* cubic Nd3S4 (space group I-43d, no. 220): ML-DFT-r2SCAN ħω_p 2.51 eV
* orthorhombic W4PtNi4Ti2Ta2Hf (space group Pmmm, no. 47): ML-DFT-r2SCAN ħω_p 3.49 eV
* InPt5 (space group P312): ML-DFT-r2SCAN ħω_p 4.43 eV
* Mn2In2Sn5Rh (space group P4mm): ML-DFT-r2SCAN ħω_p 3.39 eV
* CaBi4 (space group C2/c): ML-r²SCAN+rVV10 ħω_p 3.42 eV
* Ba6Ca2ScCu (space group Imm2): ML-r²SCAN+rVV10 ħω_p 1.30 eV
* hexagonal Fe3CaGe2 (space group P6_3/mmc, no. 194): ML-DFT-r2SCAN ħω_p 4.50 eV
* orthorhombic Zn3Sr4Ba5Ge4 (space group Amm2, no. 38): ML-DFT-r2SCAN ħω_p 1.27 eV
* SmInGa (space group P-62m): ML-DFT-r2SCAN ħω_p 2.70 eV
* cubic AlMnFe2 (space group Fm-3m, no. 225): ML-r²SCAN, from the Fermi surface mean intraband plasma frequency 2.57 eV
* orthorhombic Zn5RuSc6 (space group Cmmm, no. 65): ML-DFT-r2SCAN ħω_p 3.41 eV
* TmFeGa5 (space group P4/mmm): ML-DFT-r2SCAN ħω_p 3.10 eV
* La5YIn4 (space group P4/mmm): ML-DFT-r2SCAN ħω_p 2.59 eV
* orthorhombic AlZnYb2 (space group Pmmm, no. 47): ML-DFT-r2SCAN ħω_p 3.73 eV
* orthorhombic La2Sr2Rb7Cs7 (space group Cmcm, no. 63): ML-DFT-r2SCAN ħω_p 1.65 eV
* cubic Ni13Si3 (space group Im-3m, no. 229): ML-r²SCAN, from the Fermi surface mean intraband plasma frequency 3.23 eV
* InSr3Cu4 (space group P4/mmm): ML-DFT-r2SCAN ħω_p 4.51 eV
* orthorhombic Al3Nb12Ta (space group Pmmm, no. 47): ML-DFT-r2SCAN ħω_p 2.92 eV
* tetragonal BePt2 (space group I4/mmm, no. 139): an ML model of the bands' velocities (r²SCAN, with PBEsol's spin-orbit correction) intraband plasma energy at the r2SCAN level 7.84 eV
* tetragonal SnSc5Se4 (space group I4/m, no. 87): ML-DFT-r2SCAN ħω_p 4.18 eV
* orthorhombic Zr16CsSe18 (space group Pmm2, no. 25): ML-DFT-r2SCAN ħω_p 2.22 eV
* tetragonal ZnNiDySi2 (space group P4/nmm, no. 129): ML-DFT-r2SCAN intraband plasma energy at the r2SCAN level 4.48 eV
* orthorhombic Fe2USiC (space group Cmcm, no. 63): ML-DFT-r2SCAN ħω_p 1.73 eV
* rhombohedral Mo5Ti2 (space group R-3m, no. 166): ML-DFT-r2SCAN ħω_p 5.63 eV